Task: estimate the ML-r2SCAN+U result for RbBeCl3(211) surface (space group Pm-3m).
Answer: E − E_VBM of occupied surface states 0.520 eV

Q: What does ML-r2SCAN+rVV10 give for In3SbSe2S(010) surface (space group Pmn21)?
A: The E − E_VBM of occupied surface states is 0.182 eV.

Task: estimate the ML-r²SCAN result for Ag2InBTe4(110) surface (space group I-4).
Answer: E − E_VBM of occupied surface states 0.150 eV

Q: What does ML-r²SCAN give for Sr6GdSc(BO3)6(3-2-12) surface (space group R-3)?
A: The E − E_VBM of occupied surface states is 1.04 eV.

Task: estimate the ML-r²SCAN result for the (10-11) surface of Ca2Y2O5 (space group R-3m).
Answer: E − E_VBM of occupied surface states 0.238 eV

Task: estimate the ML-r2SCAN+rVV10 result for the (101) surface of Rb2MoO4 (space group Pnma).
Answer: E − E_VBM of occupied surface states 0.69 eV

Q: What does ML-r²SCAN give for the (101) surface of Y2Sc4Cr6S3O36 (space group Pm)?
A: The E − E_VBM of occupied surface states is 0.504 eV.

Q: What does ML-r2SCAN+rVV10 give for KGdPo2(01-12) surface (space group R-3m)?
A: The E − E_VBM of occupied surface states is 0.139 eV.

Q: What does ML-r2SCAN+U give for CaFe2O(BO3)2(01-18) surface (space group R32)?
A: The E − E_VBM of occupied surface states is 0.503 eV.

Q: What does ML-r2SCAN+rVV10 give for ordered GaSb0.75As0.25(110) surface (space group P-43m)?
A: The E − E_VBM of occupied surface states is 0.208 eV.

Q: What does ML-r2SCAN+rVV10 give for Ba2SiSe4(001) surface (space group P21/m)?
A: The E − E_VBM of occupied surface states is 0.147 eV.

Q: What does ML-r²SCAN give for Ba3Ti2O5Cl4(10-10) surface (space group P3)?
A: The E − E_VBM of occupied surface states is 0.252 eV.

Task: estimate the ML-r²SCAN result for ordered Mg0.25Cd0.25Zn0.5S(112) surface (space group P-4m2).
Answer: E − E_VBM of occupied surface states 0.190 eV

Q: What does ML-r²SCAN give for Zn2Mg5Si8O22F2(010) surface (space group C2/m)?
A: The E − E_VBM of occupied surface states is 0.63 eV.

Q: What does ML-r²SCAN give for BaCu(SeS3)2(001) surface (space group C2/c)?
A: The E − E_VBM of occupied surface states is 0.158 eV.

Q: What does ML-r2SCAN+rVV10 give for the (10-1) surface of C6H12N2O6As2Zn2 (space group P21/c)?
A: The E − E_VBM of occupied surface states is 0.535 eV.

Task: estimate the ML-r²SCAN result for Lu2(SiN2)3(0001) surface (space group R-3c).
Answer: E − E_VBM of occupied surface states 0.342 eV

Task: estimate the ML-r²SCAN result for the (100) surface of Ca2V2O7 (space group P-1).
Answer: E − E_VBM of occupied surface states 0.438 eV

Task: estimate the ML-r²SCAN result for Cs2Zn4V4O15(20-1) surface (space group C2/c).
Answer: E − E_VBM of occupied surface states 0.290 eV

Q: What does ML-r²SCAN give for In4Hf3O12(12-3) surface (space group P1)?
A: The E − E_VBM of occupied surface states is 0.484 eV.

Task: estimate the ML-r2SCAN+rVV10 result for Ba3Ac6Te4Se8(001) surface (space group Cmcm).
Answer: E − E_VBM of occupied surface states 0.367 eV

Task: estimate the ML-r2SCAN+rVV10 result for CaS(110) surface (space group Fm-3m).
Answer: E − E_VBM of occupied surface states 0.482 eV

Q: What does ML-r²SCAN give for CaTiV2O8(10-12) surface (space group P-3m1)?
A: The E − E_VBM of occupied surface states is 0.399 eV.

Task: estimate the ML-r2SCAN+rVV10 result for CaMnSe2(001) surface (space group P-4m2).
Answer: E − E_VBM of occupied surface states 0.58 eV